Estimates for ideal, clean interfaces

| Compound | Theory | Remark | Result |
|---|---|---|---|
| cubic LiI (100) covered by cubic YSe (100) | ML-estimated r²SCAN+rVV10 | this method failed a lab check: work of separation | ideal work of separation (W_sep) 0.8 J/m2 |
| Sb (0001) on a CaWO4 (001) substrate | ML-estimated r²SCAN+rVV10 | this method failed a lab check: a work of adhesion's change between two substrates | separation work 0.3 J/m2 |